Neural-network predictions for real and hypothetical materials (not calculations)

| crystal | symmetry | method | ε_2^inter(0.75 eV) |
|---|---|---|---|
| trigonal Sc2Ru2Zn | #149 | ML-r2SCAN | 46.3 |
| tetragonal RhNi4Cu3 | #139 | ML-r2SCAN | 80 |
| tetragonal SrZrO | #107 | ML-r2SCAN | 17.8 |
| tetragonal Ca3LaAs5PPd4Ru | #119 | ML-r2SCAN | 25.6 |
| monoclinic BaScZn2NiRh | #8 | ML-r2SCAN | 43.1 |
| Mn2Pd3PtGa4 | P-4m2 | ML-r2SCAN | 40.8 |
| rhombohedral Co2P3 | #166 | ML-r²SCAN+rVV10 | 20.4 |
| rhombohedral Pt2CuZn4 | #166 | ML-r2SCAN | 61 |
| orthorhombic Ti4Zr4Ru | #69 | ML-r2SCAN | 59 |
| trigonal Zr6Sb2N | #164 | ML-r2SCAN | 45.3 |
| monoclinic Li2Cu2UTe4 | #12 | ML-r²SCAN+rVV10 | 5.5 |
| orthorhombic Sr2CaPu2CuSe2 | #63 | ML-r2SCAN | 18.6 |
| monoclinic ordered Hf0.5Ti1.5N | #12 | ML-r2SCAN | 33.7 |
| orthorhombic LiPrSn2 | #63 | ML-r2SCAN | 37.3 |
| Sc4ZnCuRu3 | R-3m | ML-r2SCAN | 50.1 |
| orthorhombic CaYPtAg | #38 | ML-r2SCAN | 45.6 |
| tetragonal Sr2AgZn | #123 | ML-r2SCAN | 25.0 |
| La3Ba2Ga | P4/mmm | ML-r2SCAN | 42.8 |
| tetragonal Sr2Si3 | #127 | ML-r2SCAN | 24.8 |
| monoclinic SrAuCu11 | #12 | ML-r2SCAN | 67 |
| LaMg11In | C2/m | ML-r2SCAN | 69 |
| Hf6IrPt2 | P-62m | ML-r2SCAN | 52 |
| hexagonal Ca3AuSn3Bi2 | #189 | ML-r²SCAN+rVV10 | 32.3 |
| hexagonal Sc3PtGa2Al3 | #189 | ML-r2SCAN | 24.5 |
| orthorhombic Mg2Cu2Ga | #71 | ML-r2SCAN | 45.7 |
| tetragonal Pt5GaP | #123 | ML-r2SCAN | 17.3 |
| trigonal HfVGeC | #164 | ML-r2SCAN | 40.3 |
| rhombohedral BaRhGa2 | #166 | ML-r2SCAN | 27.9 |
| Cr2Ni5Mo | I212121 | ML-r2SCAN | 66 |
| tetragonal Gd3IrTe2 | #139 | ML-r²SCAN+rVV10 | 12.9 |
| tetragonal AcMg2PtAg | #107 | ML-r2SCAN | 57 |
| monoclinic Fe9Co2Si24Ru | #8 | ML-r2SCAN | 13.2 |